interface of KTaO₃ with La₀.₅Y₀.₅LuO₃, (001) orientation, at the in-plane lattice constant of Ba₀.₅Sr₀.₅Zr₀.₅Ti₀.₅O₃
functional: an ML model of a dielectric-dependent hybrid + spin-orbit coupling
remark: this method failed a lab check
electron barrier from the first layer into the second: 3.20 eV

interface of Y₀.₅Bi₀.₅ScO₃ with Ba₀.₅Pb₀.₅TiO₃, (001) orientation, at the in-plane lattice constant of K₀.₅Ag₀.₅NbO₃
functional: an ML model of a dielectric-dependent hybrid + spin-orbit coupling
remark: this method failed a lab check
electron barrier from the first layer into the second: -1.74 eV

NaTa0.5Sb0.5O3/SrTiO3 on YSc0.25In0.75O3(001)
functional: an ML model of a dielectric-dependent hybrid + spin-orbit coupling
remark: this method failed a lab check
electron barrier from the first layer into the second: -0.69 eV

interface of PbTiO₃ with Ba₀.₅Pb₀.₅Hf₀.₂₅Sn₀.₇₅O₃, (001) orientation, at the in-plane lattice constant of Ba₀.₅Pb₀.₅SnO₃
functional: an ML model of a dielectric-dependent hybrid + spin-orbit coupling
remark: this method failed a lab check
electron barrier from the first layer into the second: 1.07 eV

PbSn0.5Ti0.5O3/LaLuO3 on NaSbO3(001)
functional: an ML model of a dielectric-dependent hybrid + spin-orbit coupling
remark: this method failed a lab check
electron barrier from the first layer into the second: 3.08 eV

K0.5Na0.5NbO3/BaTi0.75Ge0.25O3 on KTa0.5Nb0.5O3(001)
functional: an ML model of a dielectric-dependent hybrid + spin-orbit coupling
remark: this method failed a lab check
electron barrier from the first layer into the second: 0.46 eV

CaZr0.75Ti0.25O3/LaAl0.75In0.25O3 on Ba0.5Sr0.5Hf0.25Sn0.75O3(001)
functional: an ML model of a dielectric-dependent hybrid + spin-orbit coupling
remark: this method failed a lab check
electron barrier from the first layer into the second: 1.35 eV

interface of PbZr₀.₅Ti₀.₅O₃ with SrZrO₃, (001) orientation, at the in-plane lattice constant of K₀.₅Ag₀.₅SbO₃
functional: an ML model of a dielectric-dependent hybrid + spin-orbit coupling
remark: this method failed a lab check
electron barrier from the first layer into the second: 1.36 eV

interface of KTa₀.₂₅Nb₀.₇₅O₃ with AgTaO₃, (001) orientation, at the in-plane lattice constant of KTaO₃
functional: an ML model of a dielectric-dependent hybrid + spin-orbit coupling
remark: this method failed a lab check
electron barrier from the first layer into the second: 0.72 eV

interface of β-Al₀.₅In₀.₅GaO₃ with β-(Al₀.₆₂₅Ga₀.₃₇₅)₂O₃, (001) orientation, at the in-plane lattice constant of β-Al₁.₅Ga₀.₅O₃
functional: an ML model of a dielectric-dependent hybrid + spin-orbit coupling
remark: this method failed a lab check
electron barrier from the first layer into the second: 1.40 eV

PbHf0.75Ti0.25O3/Ba0.5Sr0.5Sn0.25Ti0.75O3 on KTaO3(001)
functional: an ML model of a dielectric-dependent hybrid + spin-orbit coupling
remark: this method failed a lab check
electron barrier from the first layer into the second: -0.35 eV

interface of β-(Al₀.₆₂₅Ga₀.₃₇₅)₂O₃ with β-Al₁.₂₅In₀.₂₅Ga₀.₅O₃, (010) orientation, at the in-plane lattice constant of β-Al₀.₂₅Ga₁.₇₅O₃
functional: an ML model of a dielectric-dependent hybrid + spin-orbit coupling
remark: this method failed a lab check
electron barrier from the first layer into the second: -0.59 eV

interface of β-(Al₀.₂₅In₀.₇₅)₂O₃ with β-Al₀.₅In₀.₅GaO₃, (001) orientation, at the in-plane lattice constant of β-Al₀.₅Ga₁.₅O₃
functional: an ML model of a dielectric-dependent hybrid + spin-orbit coupling
remark: this method failed a lab check
electron barrier from the first layer into the second: 0.50 eV

KNbO3/KTa0.75Nb0.25O3 on KTa0.75Nb0.25O3(001)
functional: an ML model of a dielectric-dependent hybrid + spin-orbit coupling
remark: this method failed a lab check
electron barrier from the first layer into the second: 0.43 eV

interface of β-Al₁.₅In₀.₂₅Ga₀.₂₅O₃ with β-Al₀.₂₅In₀.₅Ga₁.₂₅O₃, (001) orientation, at the in-plane lattice constant of β-Ga₂O₃
functional: an ML model of a dielectric-dependent hybrid + spin-orbit coupling
remark: this method failed a lab check
electron barrier from the first layer into the second: -1.05 eV

Ca0.5Pb0.5Zr0.5Hf0.5O3/KTa0.5Nb0.5O3 on NdScO3(001)
functional: an ML model of a dielectric-dependent hybrid + spin-orbit coupling
remark: this method failed a lab check
electron barrier from the first layer into the second: -2.20 eV

interface of β-(Al₀.₇₅Ga₀.₂₅)₂O₃ with β-AlIn₀.₅Ga₀.₅O₃, (2̄01) orientation, at the in-plane lattice constant of β-AlGaO₃
functional: an ML model of a dielectric-dependent hybrid + spin-orbit coupling
remark: this method failed a lab check
electron barrier from the first layer into the second: -1.11 eV

interface of SrHfO₃ with LaScO₃, (001) orientation, at the in-plane lattice constant of K₀.₅Ag₀.₅Ta₀.₂₅Sb₀.₇₅O₃
functional: an ML model of a dielectric-dependent hybrid + spin-orbit coupling
remark: this method failed a lab check
electron barrier from the first layer into the second: 0.40 eV

interface of β-(Al₀.₇₅Ga₀.₂₅)₂O₃ with β-Al₀.₇₅In₀.₅Ga₀.₇₅O₃, (001) orientation, at the in-plane lattice constant of β-Ga₂O₃
functional: an ML model of a dielectric-dependent hybrid + spin-orbit coupling
remark: this method failed a lab check
electron barrier from the first layer into the second: -1.21 eV

interface of YScO₃ with NaNbO₃, (001) orientation, at the in-plane lattice constant of LSAT
functional: an ML model of a dielectric-dependent hybrid + spin-orbit coupling
remark: this method failed a lab check
electron barrier from the first layer into the second: -3.49 eV

interface of β-Al₀.₇₅In₀.₅Ga₀.₇₅O₃ with β-Al₁.₂₅In₀.₅Ga₀.₂₅O₃, (001) orientation, at the in-plane lattice constant of β-Ga₂O₃
functional: an ML model of a dielectric-dependent hybrid + spin-orbit coupling
remark: this method failed a lab check
electron barrier from the first layer into the second: 0.40 eV

β-Al1.5In0.25Ga0.25O3/β-Al1.25In0.5Ga0.25O3 on β-Ga2O3(010)
functional: an ML model of a dielectric-dependent hybrid + spin-orbit coupling
remark: this method failed a lab check
electron barrier from the first layer into the second: -0.57 eV

interface of SrTiO₃ with Ca₀.₅Pb₀.₅Sn₀.₅Ti₀.₅O₃, (001) orientation, at the in-plane lattice constant of CaZr₀.₅Ge₀.₅O₃
functional: an ML model of a dielectric-dependent hybrid + spin-orbit coupling
remark: this method failed a lab check
electron barrier from the first layer into the second: 0.92 eV

SrHf0.5Sn0.5O3/KTaO3 on PbZr0.75Sn0.25O3(001)
functional: an ML model of a dielectric-dependent hybrid + spin-orbit coupling
remark: this method failed a lab check
electron barrier from the first layer into the second: -2.51 eV

interface of LaGa₀.₇₅Sc₀.₂₅O₃ with CaZrO₃, (001) orientation, at the in-plane lattice constant of PbHf₀.₂₅Sn₀.₇₅O₃
functional: an ML model of a dielectric-dependent hybrid + spin-orbit coupling
remark: this method failed a lab check
electron barrier from the first layer into the second: -0.55 eV

interface of Ca₀.₅Pb₀.₅Zr₀.₅Ge₀.₅O₃ with KTaO₃, (001) orientation, at the in-plane lattice constant of BaTiO₃
functional: an ML model of a dielectric-dependent hybrid + spin-orbit coupling
remark: this method failed a lab check
electron barrier from the first layer into the second: -1.79 eV

interface of K₀.₅Ag₀.₅TaO₃ with CaTiO₃, (001) orientation, at the in-plane lattice constant of PrScO₃
functional: an ML model of a dielectric-dependent hybrid + spin-orbit coupling
remark: this method failed a lab check
electron barrier from the first layer into the second: -0.01 eV

KTa0.5Nb0.5O3/KTa0.25Nb0.75O3 on BaHf0.25Ti0.75O3(001)
functional: an ML model of a dielectric-dependent hybrid + spin-orbit coupling
remark: this method failed a lab check
electron barrier from the first layer into the second: -0.21 eV

interface of KNbO₃ with Ba₀.₅Pb₀.₅HfO₃, (001) orientation, at the in-plane lattice constant of Ba₀.₅Sr₀.₅Zr₀.₇₅Sn₀.₂₅O₃
functional: an ML model of a dielectric-dependent hybrid + spin-orbit coupling
remark: this method failed a lab check
electron barrier from the first layer into the second: 1.79 eV

interface of β-Al₁.₂₅In₀.₂₅Ga₀.₅O₃ with β-(Al₀.₆₂₅Ga₀.₃₇₅)₂O₃, (2̄01) orientation, at the in-plane lattice constant of β-Al₀.₂₅Ga₁.₇₅O₃
functional: an ML model of a dielectric-dependent hybrid + spin-orbit coupling
remark: this method failed a lab check
electron barrier from the first layer into the second: 0.26 eV

interface of β-Al₀.₅In₀.₂₅Ga₁.₂₅O₃ with β-AlIn₀.₅Ga₀.₅O₃, (2̄01) orientation, at the in-plane lattice constant of β-Ga₂O₃
functional: an ML model of a dielectric-dependent hybrid + spin-orbit coupling
remark: this method failed a lab check
electron barrier from the first layer into the second: 0.03 eV

LaInO3/SrSn0.5Ti0.5O3 on Ba0.5Sr0.5Hf0.25Sn0.75O3(001)
functional: an ML model of a dielectric-dependent hybrid + spin-orbit coupling
remark: this method failed a lab check
electron barrier from the first layer into the second: -0.25 eV